Values estimated by a neural network for materials that may not exist (not calculations)

BaCaCl$_{4}$CoF$_{3}$ (space group Ama2, #40) by ML-r2SCAN+U -> m$_{h}$* 5 m₀
As$_{3}$Hf$_{2}$Si (space group P$\bar{4}$m2, #115), (001)-oriented surface by ML-RPBE -> H adsorption energy (RPBE) -0.3 eV
a-SiO$_{2}$/a-HfO$_{2}$ (oxide layer: 50% Sr + 50% Gd) by ML-r2SCAN (remark: a learned potential made the glass; this method failed a lab check; the HfO2 is largely crystalline) -> V$_{t}$ shift -0.86 V
Y$_{3}$Si$_{5}$/GaN(000$\bar{1}$) by ML-r2SCAN with HSE06 band edges (remark: this method failed a lab check) -> n-type SBH 0.1 eV